Surrogate-model predictions

We ran ML-estimated r²SCAN+rVV10 on a film of Pt3Sn(111) on Ta-terminated Ta2N(0001) (remark: this method has passed no lab check, and failed one on pairs that react) and found that its work of separation is 5.52 J/m².

When YIr2(111) (Fd-3m) covered by PrCd(111) (Pm-3m) is calculated with ML-estimated r²SCAN+rVV10, the work of separation is 4.06 J/m².

We ran ML-estimated r²SCAN+rVV10 on CrSi2(10-10) (P6_222) covered by Ta3B2(110) (P4/mbm) (remark: this method failed a lab check: work of separation) and found that its work of separation is 4.74 J/m².

When TiTe2(0001) (P-3m1) covered by Fe2B(211) (I4/mcm) is calculated with ML-estimated r²SCAN+rVV10, the work of separation is 1.02 J/m².

When Al(110) (Fm-3m) covered by TiIr3(100) (Pm-3m) is calculated with ML-estimated r²SCAN+rVV10, the work of separation is 5.72 J/m².

We ran ML-estimated r²SCAN+rVV10 on PtO2(010) (Pnnm) covered by CoSb3(110) (Im-3) and found that its work of separation is 2.68 J/m².

We ran ML-estimated r²SCAN+rVV10 on a film of Zn(0001) on B-terminated Mo2B(001) (remark: this method has passed no lab check, and failed one on pairs that react) and found that its work of separation is 2.32 J/m².

When Mg(0001) (P6_3/mmc) covered by Tb(10-10) (P6_3/mmc) is calculated with ML-estimated r²SCAN+rVV10, the work of separation is 1.73 J/m².

When Ni(111) (Fm-3m) covered by YZn(111) (Pm-3m) is calculated with ML-estimated r²SCAN+rVV10, the work of separation is 3.6 J/m².

We ran ML-estimated r²SCAN+rVV10 on MgAu(100) (Pm-3m) covered by Sr3SnO(100) (Pm-3m) and found that its work of separation is 1.74 J/m².

When PbI2(0001) (P6_3mc) covered by PdSi(101) (Pnma) is calculated with ML-estimated r²SCAN+rVV10 (remark: this method failed a lab check: work of separation), the work of separation is 0.41 J/m².

We ran ML-estimated r²SCAN+rVV10 on V6C5(0001) (P3_112) covered by FeNi3(111) (Pm-3m) and found that its work of separation is 5.07 J/m².

When CuInO2(11-20) (R-3m) covered by NdSe(100) (Fm-3m) is calculated with ML-estimated r²SCAN+rVV10 (remark: this method failed a lab check: work of separation), the work of separation is 1.96 J/m².

When Sr3GaN3(0001) (P6_3/m) covered by PtSe2(0001) (P-3m1) is calculated with ML-estimated r²SCAN+rVV10 (remark: this method failed a lab check: work of separation), the work of separation is 0.66 J/m².

We ran ML-estimated r²SCAN+rVV10 on IrAs3(100) (Im-3) covered by Ba2PdF6(100) (Cmce) and found that its work of separation is 0.49 J/m².

When R-3m Bi(0001) on Fm-3m Co2MnSi(110) is calculated with ML-estimated r²SCAN+rVV10, the work of separation is 1.31 J/m².

When P63/mmc Tb(0001) on R-3m B6As(01-12) is calculated with ML-estimated r²SCAN+rVV10 (remark: this method failed a lab check: work of separation), the work of separation is 3.72 J/m².

We ran ML-estimated r²SCAN+rVV10 on C2/m CuAl(11-2) on R-3m KDyS2(10-14) (remark: this method failed a lab check: work of separation) and found that its work of separation is 1 J/m².

When a film of Zr(0001) on Mo2C(111) is calculated with ML-estimated r²SCAN+rVV10 (remark: this method has passed no lab check, and failed one on pairs that react), the work of separation is 4.33 J/m².

When MoO2(100) (P4_2/mnm) covered by CuAl2(101) (I4/mcm) is calculated with ML-estimated r²SCAN+rVV10, the work of separation is 1.85 J/m².

We ran ML-estimated r²SCAN+rVV10 on AgYTe2(101) (P-42_1m) covered by Ni(100) (Fm-3m) (remark: this method failed a lab check: work of separation) and found that its work of separation is 2 J/m².

When Pd3S(001) (Cmcm) covered by CoSn(0001) (P6/mmm) is calculated with ML-estimated r²SCAN+rVV10, the work of separation is 2.66 J/m².

When CaMg2Bi2(10-11) (P-3m1) covered by ScAlN2(100) (Pmc2_1) [wurtzite (11-20)] is calculated with ML-estimated r²SCAN+rVV10, the work of separation is 0.97 J/m².

We ran ML-estimated r²SCAN+rVV10 on Mo(111) (Im-3m) covered by TaN(10-10) (P-6m2) and found that its work of separation is 2.95 J/m².